Properties predicted by machine learning.

With ML-r2SCAN+rVV10, we obtain for the hexagonal InN(10-10)/rhombohedral LaAlO3(10-14) interface (remark: this method failed a lab check) a work of separation of 1.47 J m⁻². With ML-r2SCAN meta-GGA, we obtain for the (011) surface of CuVW (Imma) an electron work function of 4.17 eV. Calculations on amorphous Ti12.7Hf10.2Ta7Nb1.9O68.2 with ML-r2SCAN meta-GGA (remark: a learned potential made the glass) yield a zero-frequency dielectric constant of 22.3. Calculations on I-4 Ti3Ge(110) on R-3m GeSb2Te4(0001) with ML-r2SCAN+rVV10 with HSE06 band edges (remark: this method failed a lab check) yield a φBn of 0.03 eV. Calculations on rhombohedral Cd2Ti3C2 (R-3m) with ML-r2SCAN meta-GGA yield an average linear thermal expansion coefficient at room temperature of 9.7 ppm/K. Calculations on V2Ga5 on Ga2AsP(110) with ML-r2SCAN meta-GGA yield an energy per unit interface area of 1.10 J m⁻². With ML-HSE06 hybrid DFT, we obtain for monoclinic Si4TiSn3O16 (P2) an estimated band gap Eg of 4.58 eV. With ML-r2SCAN meta-GGA, we obtain for hexagonal YbKO2 (P6_3/mmc) an effective mass of a hole (m*h) of 3.5 m0. Calculations on orthorhombic CrNiPr2Sr2O8(1 2 2) surface (Amm2) with ML-r2SCAN meta-GGA yield a surface energy γ of 1.23 J m⁻². Calculations on monoclinic NiCl2·4H2O (P2_1/c) with ML-r2SCAN+U (remark: without LO-TO splitting) yield a highest-frequency Γ mode without LO–TO splitting of 3775 cm-1. Calculations on orthorhombic Cu6Ga2Sr9 (Ibam) with ML-r2SCAN meta-GGA yield a plasma frequency of 1.94 eV. With an ML model of a dielectric-dependent hybrid + spin-orbit coupling, we obtain for the interface of β-Al0.5Ga1.5O3 with β-Al1.25In0.25Ga0.5O3, coherently strained to (001)-oriented β-AlIn0.25Ga0.75O3 (remark: this method failed a lab check) a VBO (β-Al0.5Ga1.5O3 − β-Al1.25In0.25Ga0.5O3) of 0.23 eV. With ML-r2SCAN meta-GGA, we obtain for orthorhombic NbYN2(1 0 2) surface (Pnma) an electron work function of 2.64 eV. Calculations on monoclinic HfMg3Ni3Ge4Mo (C2/m) with ML-r2SCAN meta-GGA yield a modulus of rigidity of 64 GPa. Calculations on AlB2-type YSi2(11-20) deposited on cubic BaSnO3(110) with ML-r2SCAN+rVV10 with HSE06 band edges (remark: this method failed a lab check) yield a φBn of -0.55 eV. With ML-DD-RSH-CAM, we obtain for a Te vacancy defect (Vac_Te) in monoclinic Y4TeS5 (C2/m) (remark: further charges may be stable) a transition level ε(+/0) measured from the VBM of 1.34 eV. Calculations on the fcc Pt(111)/trirutile MgSb2O6(001) interface, coincidence cell 2 with ML-r2SCAN+rVV10 (remark: this method failed a lab check) yield a work of separation of 2.08 J m⁻². With ML-r2SCAN+rVV10, we obtain for the fcc Ag(100)/rhombohedral Ca2PI(10-14) interface, coincidence cell 4 (remark: this method failed a lab check) a work of separation of 0.94 J m⁻². Calculations on monoclinic MnNdBr3 (C2/m) with ML-r2SCAN meta-GGA yield an optical dielectric constant calculated with r2SCAN of 4.65. Calculations on amorphous Si16.3Ta12.1Al3.5O68.1 with ML-r2SCAN meta-GGA (remark: a learned potential made the glass) yield an estimated Eg (with band tails) of 3.84 eV. Calculations on amorphous Al26.4Ti7.9Si3.4O62.3 with ML-r2SCAN meta-GGA (remark: a learned potential made the glass) yield an estimated Eg (with band tails) of 3.18 eV. With ML-r2SCAN+rVV10, we obtain for Y(0001) in contact with RuB2(110) (remark: this method failed a lab check) a work of separation of 4.06 J m⁻². Calculations on orthorhombic Bi2ZrRb2(1 0 0) surface (Ibam) (from the bulk band edges) with ML-HSE06 hybrid DFT yield an IP of 2.52 eV. With ML-r2SCAN meta-GGA, we obtain for trigonal Ag3Pt2B (P-3m1) a bulk modulus B of 152 GPa. Calculations on amorphous SiO2/HfO2 with an oxide layer of 75% P and 25% W with ML-r2SCAN meta-GGA (remark: a learned potential made the glass; this method failed a lab check; the HfO2 is largely crystalline) yield a gate threshold voltage shift of -0.462 V. Calculations on vacancy-mediated Zn self-diffusion in wurtzite-derived WZn3N4 (ion charge: 2, path: the easiest) with ML-r2SCAN on a learned potential's paths yield a diffusion energy barrier of 1.20 eV. With ML-r2SCAN+rVV10, quasi-harmonic to first order, we obtain for monoclinic GaBe2LiNa2K2P4 (C2) a mean linear thermal expansion coefficient at room temperature from r2SCAN of 20.7 ppm/K. With ML-r2SCAN meta-GGA, we obtain for orthorhombic sodium zinc fluoride (NaZnF3) (Pnma) a static εr of 8.5. Calculations on tetragonal InCuLu2(1 1 1) surface (P4/mmm) with ML-r2SCAN meta-GGA yield an electron work function of 3.57 eV. With ML-r2SCAN+rVV10, we obtain for the cubic ScN(100)/cubic GeTe(100) interface (remark: this method failed a lab check) a work of separation of 0.73 J m⁻². With ML-r2SCAN+rVV10, we obtain for trigonal B14H15NO2Mo (P-3m1) an effective mass of a hole (m*h) of 10.6 m0. Calculations on the (31-1) surface of HfPt2Mg (C2/m) with ML-r2SCAN meta-GGA yield a surface energy γ of 1.48 J m⁻².